Estimates from a network trained on simulations for known or invented materials:

Calculations on LiSiBSe$_{4}$ (space group C2/c) with ML-r²SCAN+rVV10 yield a G-modulus of 16.3 GPa.
Calculations on Er2NpO6 (space group P1) with ML-r²SCAN+U yield a CBM effective mass of 9.9 m₀.
Calculations on LaRh$_{2}$As$_{2}$ (space group P4/nmm) with ML-r²SCAN yield a plasma energy ħω_p of 3.43 eV.
Calculations on bilayer Nb2Te3 with ML-r²SCAN+rVV10 (remark: this method failed a lab check) yield an interfacial work of separation of 0.369 J/m².
Calculations on amorphous Y0.6Ga0.4O1.5 on GaAs with ML-r²SCAN with hybrid band edges (remark: a learned potential made the glass; this method failed a lab check) yield an electron injection barrier of 1.25 eV.
With ML-r²SCAN+rVV10, we obtain for monolayer arsenene on Cd(0001) an unrelaxed work of separation W$_{sep}$ of 0.44 J/m².
Calculations on a (001) slab of Cs$_{3}$AgSn$_{4}$ (space group Pmmn) with ML-RPBE yield a nitrogen adsorption energy calculated with the RPBE functional of 1.57 eV.
Calculations on a (010) slab of Na$_{9}$Cd$_{6}$SiSn$_{2}$As$_{3}$ (space group P2$_{1}$) with ML-r²SCAN yield a surface energy of 0.43 J/m².
With ML-r²SCAN+rVV10, we obtain for a (110) slab of Ba$_{2}$SrBi$_{2}$ (space group Cmc2$_{1}$) a valence band maximum below the vacuum level of 3.31 eV.
With ML-r²SCAN, we obtain for Sr$_{6}$In$_{2}$GaSiSn$_{4}$ (space group Imm2) a formation enthalpy of -0.66 eV atom⁻¹.
With ML-r²SCAN+rVV10, we obtain for AgMg(110) on LaInO3(010) (orthorhombic perovskite structure) (remark: this method failed a lab check) an ideal work of separation (W$_{sep}$) of 2.34 J/m².
Calculations on HfSi2 on GaN(10-10) with ML-r²SCAN yield an interface energy of 0.62 J/m².
Calculations on Cs2KTc2As3 (space group F-43m) with ML-r²SCANh (remark: without LO-TO splitting) yield a top zone-centre optical mode of 307 cm⁻¹.
Calculations on a (100) slab of Zn$_{5}$O$_{2}$(AsO$_{4}$)$_{2}$ (space group P$\bar{1}$) (from the bulk band edges) with ML-HSE yield a valence band maximum below the vacuum level of 7.74 eV.
With ML-HSE, we obtain for amorphous arsenic-antimony (85 at.% As and 15 at.% Sb) (remark: a learned potential made the glass) an estimated E$_{gap}$ (excl. tail states) of 1.52 eV.
Calculations on MnGa4Al (space group P-421m) with ML-r²SCAN yield a K$_{0}$ of 73 GPa.